Rough figures, taken from calculations and perturbed at random

Task: estimate the approximate HSE06 result for aluminum migration by the interstitial mechanism in HfO2 (P21/c) (monoclinic, charge +3).
Answer: energy barrier for diffusion (excluding formation) (within the (1 0 0) plane) 2.31 eV